# ML estimates for known or invented materials (not first-principles results)

At the ML-HSE06 + SOC level, In0.625Ga0.375As0.6875P0.3125/Zn0.625Mg0.375Se on InAs0.3125P0.6875(110) (remark: this method failed a lab check) shows a CBO (Zn0.625Mg0.375Se relative to In0.625Ga0.375As0.6875P0.3125) of 0.59 eV. According to ML-HSE06 + SOC, Ga0.125In0.875As/Al0.375In0.625As, (110) orientation, at the in-plane lattice constant of MgS0.5Se0.5 (remark: this method failed a lab check) has a CBO (In0.625Al0.375As relative to In0.875Ga0.125As) of 0.49 eV. According to ML-HSE06 + SOC, In0.25Ga0.75As0.25Sb0.75/Ga0.875In0.125Sb, (001) orientation, at the in-plane lattice constant of GaSb (remark: this method failed a lab check) has a CBO (In0.125Ga0.875Sb relative to In0.25Ga0.75As0.25Sb0.75) of 0.26 eV. At the ML-HSE06 + SOC level, Al0.75In0.25As/Ga0.5625In0.4375As, (110) orientation, at the in-plane lattice constant of In0.5Al0.5As0.625P0.375 (remark: this method failed a lab check) shows a CBO (In0.4375Ga0.5625As relative to In0.25Al0.75As) of -0.75 eV. At the ML-HSE06 + SOC level, AlSb0.5625As0.4375/indium phosphide, (110) orientation, at the in-plane lattice constant of InP (remark: this method failed a lab check) shows a CBO (InP relative to AlAs0.4375Sb0.5625) of -0.54 eV. At the ML-HSE06 + SOC level, Al0.5625Ga0.4375As0.5P0.5/Al0.3125Ga0.6875As0.25P0.75 on GaAs0.5P0.5(001) (remark: this method failed a lab check) shows a CBO (Al0.3125Ga0.6875As0.25P0.75 relative to Al0.5625Ga0.4375As0.5P0.5) of 0.04 eV. According to ML-HSE06 + SOC, In0.5625Al0.4375As/In0.125Al0.125Ga0.75As0.875Sb0.125 on GaAs(110) (remark: this method failed a lab check) has a CBO (In0.125Al0.125Ga0.75As0.875Sb0.125 relative to In0.5625Al0.4375As) of 0.07 eV. According to ML-HSE06 + SOC, In0.5625Al0.4375As0.75Sb0.25/AlSb0.5As0.5, (001) orientation, at the in-plane lattice constant of InAs (remark: this method failed a lab check) has a CBO (AlAs0.5Sb0.5 relative to In0.5625Al0.4375As0.75Sb0.25) of 0.45 eV. At the ML-HSE06 + SOC level, Al0.3125In0.6875P/Al0.8125In0.1875As, (001) orientation, at the in-plane lattice constant of InP (remark: this method failed a lab check) shows a CBO (In0.1875Al0.8125As relative to In0.6875Al0.3125P) of 0.06 eV. At the ML-HSE06 + SOC level, Ga0.3125Al0.6875As/Al0.25In0.75P, (110) orientation, at the in-plane lattice constant of GaAs (remark: this method failed a lab check) shows a CBO (In0.75Al0.25P relative to Al0.6875Ga0.3125As) of -0.12 eV. At the ML-HSE06 + SOC level, Ge0.1875Si0.8125/Ge0.84375Si0.15625, (110) orientation, at the in-plane lattice constant of Si (remark: this method failed a lab check) shows a CBO (Si0.15625Ge0.84375 relative to Si0.8125Ge0.1875) of 0.09 eV. According to ML-HSE06 + SOC, Al0.625Ga0.375P/Al0.3125Ga0.6875As on GaAs(001) (remark: this method failed a lab check) has a CBO (Al0.3125Ga0.6875As relative to Al0.625Ga0.375P) of 0.40 eV. According to ML-HSE06 + SOC, Ga0.875In0.125As/AlP0.75As0.25, (001) orientation, at the in-plane lattice constant of InP (remark: this method failed a lab check) has a CBO (AlAs0.25P0.75 relative to In0.125Ga0.875As) of 0.20 eV. At the ML-HSE06 + SOC level, AlP0.1875As0.8125/In0.4375Ga0.5625As0.5P0.5, (001) orientation, at the in-plane lattice constant of GaAs (remark: this method failed a lab check) shows a CBO (In0.4375Ga0.5625As0.5P0.5 relative to AlAs0.8125P0.1875) of -0.10 eV. According to ML-HSE06 + SOC, Al0.0625Ga0.9375As0.125Sb0.875/CdTe0.5S0.5, (001) orientation, at the in-plane lattice constant of GaSb (remark: this method failed a lab check) has a CBO (CdS0.5Te0.5 relative to Al0.0625Ga0.9375As0.125Sb0.875) of -0.24 eV. At the ML-HSE06 + SOC level, MgTe0.4375S0.5625/MgTe0.5S0.5, (110) orientation, at the in-plane lattice constant of GaSb (remark: this method failed a lab check) shows a CBO (MgS0.5Te0.5 relative to MgS0.5625Te0.4375) of 0.09 eV.